Surrogate-model predictions

* P63/mmc C(0001) on I4/mmm HfH2(112): estimated r2SCAN+rVV10 work of separation 1.09 J/m²
* cubic HfRu(110)/cubic Ti3AlN(110) stack: estimated r2SCAN+rVV10 work of separation 4.2 J/m²
* cubic ErAs(100)/hexagonal KSnAs(10-10) stack: estimated r2SCAN+rVV10 (remark: this method failed a lab check: work of separation) work of separation 0.74 J/m²
* Pnnm RuAs2(101) on Pm-3m CsHgF3(100): estimated r2SCAN+rVV10 work of separation 1.53 J/m²
* hexagonal Ti2InN(10-10)/tetragonal TaRu(101) stack: estimated r2SCAN+rVV10 work of separation 2.19 J/m²
* Cmcm La3TaO7(100) on P4/nmm NdSF(001): estimated r2SCAN+rVV10 work of separation 0.73 J/m²
* I41md NbAs(101) on Fm-3m CdF2(111): estimated r2SCAN+rVV10 (remark: this method failed a lab check: work of separation) work of separation 1.32 J/m²
* V-terminated V3Si(111) (A15 type)/Co(0001) interface: estimated r2SCAN+rVV10 (remark: this method has passed no lab check, and failed one on pairs that react) work of separation 4.38 J/m²
* P-6m2 WC(10-10) on Pm-3m HoMg(100): estimated r2SCAN+rVV10 work of separation 3.87 J/m²
* cubic Mo3Si(100)/cubic SrO(100) stack: estimated r2SCAN+rVV10 (remark: this method failed a lab check: work of separation) work of separation 1.34 J/m²
* cubic Co2MnGe(100)/cubic ZnCr2O4(100) stack: estimated r2SCAN+rVV10 (remark: this method failed a lab check: work of separation) work of separation 2.8 J/m²
* cubic ThTe(110)/cubic Mo(110) stack: estimated r2SCAN+rVV10 work of separation 2.99 J/m²